ML estimates for known or invented materials (not calculations)

At the ML-r2SCAN+rVV10 level, Pt (001) on Sr-terminated SrMoO3 (001) (cubic perovskite structure) (remark: this method failed a lab check) shows a work of separation of 2.02 J/m^2.
According to ML-r2SCAN+rVV10, AgMg (110) on TiO2 (101) (anatase structure) (remark: this method failed a lab check) has a work of separation of 1.12 J/m^2.